## Ta₀.₄₈Al₀.₂₃Hf₀.₁₉Nb₀.₁O₂.₁₇₅ glass
ML-r²SCAN+rVV10 results
remark: a learned potential made the glass
formation energy: -3.16 eV/atom

## Al₀.₇₄Hf₀.₁₉La₀.₀₇O₁.₅₉₅ glass
ML-r²SCAN+rVV10 results
remark: a learned potential made the glass
formation energy: -3.38 eV/atom